Rough figures, taken from calculations and perturbed at random.

The energy at the top of the highest solute-atom jump that approximate r²SCAN assigns to migration of the Ga_Si–V_Si pair in diamond-cubic Si (Fd-3m, neutral, unpaired electrons: 1) is 0.49 eV.
The energy at the top of the highest solute-atom jump that approximate HSE assigns to migration of the Sn_Y–V_Y pair in rhombohedral YOF (R-3m, -2 charge state) is about 2.4 eV.
Approximate HSE predicts the energy at the top of the highest solute-atom jump for migration of the N_O–V_O pair in wurtzite ZnO (P63mc, +1 charge state) to be 0.59 eV.
The approximate r²SCAN value of the energy at the top of the highest solute-atom jump for migration of the W_Ta–V_Ta pair in WC-type TaN (P-6m2) is about 1.76 eV.
Our approximate HSE estimate of the energy at the top of the highest solute-atom jump for migration of the S_As–V_As pair in zincblende AlAs (F-43m, +2 charge state) (remark: The guest and the vacancy have formal charges of one sign, so they may repel, and be kept together only by the definition) is about 1.84 eV.
As for migration of the Mg_Mo–V_Mo pair in bcc Mo (Im-3m), the energy at the top of the highest solute-atom jump with approximate r²SCAN comes out at 0.2 eV.
For reference, the approximate HSE energy at the top of the highest solute-atom jump for migration of the S_Si–V_Si pair in 4H-SiC (P63mc, +1 charge state, unpaired electrons: 1) is 2.26 eV.
In this work, the energy at the top of the highest solute-atom jump for migration of the Cl_O–V_O pair in zircon-type ZrSiO4 (I41/amd, +1 charge state) (remark: At the highest saddle the closed shell isn't the lowest electronic state) at the approximate r²SCAN level is about 3.61 eV.
Result for migration of the Cr_Nb–V_Nb pair in bcc Nb (Im-3m), approximate r²SCAN level, energy at the top of the highest solute-atom jump: about 0.78 eV.
Using approximate HSE, we find that the energy at the top of the highest solute-atom jump for Zr migration by the vacancy mechanism in Y2O3 (Ia-3, bixbyite, on Y's site, paired with a vacancy of Y, charge -2) is 3.21 eV.
The approximate HSE result for the energy at the top of the highest solute-atom jump of migration of the N_O–V_O pair in corundum Al2O3 (R-3c, -1 charge state) (remark: At the highest saddle the closed shell isn't the lowest electronic state) is 4.64 eV.
The short answer is that the approximate HSE energy at the top of the highest solute-atom jump for migration of the N_O–V_O pair in rocksalt MgO (Fm-3m, +1 charge state) is about 2.75 eV.
According to approximate HSE, the energy at the top of the highest solute-atom jump for F migration by the vacancy mechanism in HfSiO4 (I41/amd, zircon-type, on O's site, paired with a vacancy of O, charge +3) (remark: The guest and the vacancy have formal charges of one sign, so they may repel, and be kept together only by the definition; The r2SCAN search in 324 sites also met a path whose top is at only about 1.7 eV) equals about 2.7 eV.
The approximate r²SCAN data give the energy at the top of the highest solute-atom jump for migration of the Al_B–V_B pair in zincblende BAs (F-43m, -3 charge state) (remark: The r2SCAN search in 216 sites also met a path whose top is at only about 3.4 eV) as about 0.8 eV.
Next is migration of the Be_Ga–V_Ga pair in wurtzite GaN (P63mc, -4 charge state) (remark: The guest and the vacancy have formal charges of one sign, so they may repel, and be kept together only by the definition), where approximate HSE puts the energy at the top of the highest solute-atom jump at 2.0 eV.
Evaluating the energy at the top of the highest solute-atom jump for O migration by the vacancy mechanism in SiC (P63mc, 4H, on C's site, paired with a vacancy of C, charge 0) with approximate r²SCAN gives 2.5 eV.
For migration of the Cr_Al–V_Al pair in fcc Al (Fm-3m) (remark: The lowest form has the vacancy as far from the guest as the definition allows, so they may repel, and be kept together only by the definition), we find the approximate r²SCAN energy at the top of the highest solute-atom jump to be about 1.52 eV.
